Estimated by a model fitted to DFT

Task: estimate the ML-estimated r2SCAN+rVV10 result for Pt(111) (Fm-3m) on top of As2S3(010) (P21/c) (remark: this method failed a lab check: work of separation).
Answer: work of separation (WoS) 1.26 J/m2

Q: What does ML-estimated r2SCAN+rVV10 give for PtGe(001) (Pnma) on top of Tm(10-10) (P63/mmc)?
A: The work of separation (WoS) is 4.13 J/m2.

Q: What does ML-estimated r2SCAN+rVV10 give for Co2Si(100) (Pnma) on top of Cu(100) (Fm-3m)?
A: The work of separation (WoS) is 3.74 J/m2.

Q: What does ML-estimated r2SCAN+rVV10 give for P42/mnm RuO2(101) on I4/mmm TiH2(101)?
A: The work of separation (WoS) is 4.28 J/m2.

Q: What does ML-estimated r2SCAN+rVV10 give for PdCoO2(01-15) (R-3m) on top of Y5Si3(0001) (P63/mcm)?
A: The work of separation (WoS) is 3.99 J/m2.

Q: What does ML-estimated r2SCAN+rVV10 give for HoS(100) (Fm-3m) on top of Cu3TaSe4(110) (P-43m) (remark: this method failed a lab check: work of separation)?
A: The work of separation (WoS) is 0.92 J/m2.

Q: What does ML-estimated r2SCAN+rVV10 give for Pm-3m ThTe(111) on Im-3m Mo(110)?
A: The work of separation (WoS) is 2.81 J/m2.

Q: What does ML-estimated r2SCAN+rVV10 give for Zr2InN(0001) (P63/mmc) on top of Cr2AlC(0001) (P63/mmc)?
A: The work of separation (WoS) is 4.85 J/m2.

Task: estimate the ML-estimated r2SCAN+rVV10 result for Ti5Al2C3(0001) (R-3m) on top of Hf2Ge(101) (I4/mcm).
Answer: work of separation (WoS) 3.51 J/m2

Task: estimate the ML-estimated r2SCAN+rVV10 result for Amm2 KNbO3(100) on I-42d CaGeN2(001).
Answer: work of separation (WoS) 1.15 J/m2

Q: What does ML-estimated r2SCAN+rVV10 give for P63mc CdBr2(0001) on Cmcm MgTi2O5(001)?
A: The work of separation (WoS) is 0.29 J/m2.

Q: What does ML-estimated r2SCAN+rVV10 give for the Au(111)/W5Si3-type W5Si3(101) interface (remark: this method has passed no lab check, and failed one on pairs that react)?
A: The interfacial cleavage energy is 2.79 J/m2.